Surrogate-model predictions

Q: What does surrogate r2SCAN+rVV10 give for cubic TaIr$_3$(110) on a cubic AlAs(110) substrate (remark: this method failed a lab check: work of separation)?
A: The work of interfacial separation is 3.68 J m-2.